Output of a DFT surrogate for real and hypothetical materials (not first-principles results)

ML-r²SCAN with HSE06 band edges run on BaSiO3 (R-3m), N on O's site (remark: further charges may be stable) finished: transition level above valence band (+1/0) = 1.06 eV
ML-HSE run on Zr2O2C (P6_3/mmc, hexagonal), C on the O site (CO) (remark: further charges may be stable) finished: transition level above valence band (+1/0) = 0.73 eV
ML-DD-RSH-CAM run on SrSnO3 (Pnma, orthorhombic), O vacancy (VO) (remark: further charges may be stable) finished: transition level above valence band (+1/0) = 3.79 eV
ML-r²SCAN with HSE06 band edges run on SrSO4 (Cmcm, orthorhombic), O self-interstitial (O_i) (remark: further charges may be stable) finished: transition level above valence band (+1/0) = 1.31 eV
ML-r²SCAN+rVV10 with HSE06 band edges run on MgCd2Te3 (Cc, monoclinic), Fe on the Mg site (FeMg) (remark: further charges may be stable) finished: transition level above valence band (+1/0) = 0.45 eV
ML-r²SCAN+rVV10 with HSE06 band edges run on Nd2HfS5 (Pnma, orthorhombic), Hf on the S site (HfS) (remark: further charges may be stable; 4f levels left out) finished: transition level above valence band (+1/0) = 1.72 eV
ML-DD-RSH-CAM run on AlOF (P4/nmm, tetragonal), O vacancy (VO) (remark: further charges may be stable) finished: transition level above valence band (+1/0) = 5.75 eV
ML-HSE run on Ge2OF5 (C2/m, monoclinic), F vacancy (VF) (remark: further charges may be stable) finished: transition level above valence band (+1/0) = 3.47 eV
ML-HSE run on BaSnAs2 (I-42d, tetragonal), Ba vacancy (VBa) (remark: further charges may be stable) finished: transition level above valence band (+1/0) = 0.01 eV
ML-HSE run on Al4Sb3As (I-42m), Sb on Al's site (remark: further charges may be stable) finished: transition level above valence band (+1/0) = 0.99 eV
ML-DD-RSH-CAM run on K2AsP2 (Fddd, orthorhombic), P on the K site (PK) (remark: further charges may be stable) finished: transition level above valence band (+1/0) = 0.67 eV
ML-r²SCAN with HSE06 band edges run on Ba3W2O9 (R-3c, rhombohedral), La on the Ba site (LaBa) (remark: further charges may be stable) finished: transition level above valence band (+1/0) = 3.99 eV
ML-DD-RSH-CAM run on Ti2SiGe3O12 (P212121), interstitial Ge (remark: further charges may be stable) finished: transition level above valence band (+1/0) = 5.69 eV
ML-DD-RSH-CAM run on MnS2 (R-3m, rhombohedral), S vacancy (VS) (remark: further charges may be stable) finished: transition level above valence band (+1/0) = 0.54 eV
ML-HSE run on Sr3B2S6 (C2/c), Sm on Sr's site (remark: further charges may be stable; 4f levels left out) finished: transition level above valence band (+1/0) = 2.62 eV
ML-HSE run on CsScGeTe3 (P2_1/m, monoclinic), Ba on the Cs site (BaCs) (remark: further charges may be stable) finished: transition level above valence band (+1/0) = 1.16 eV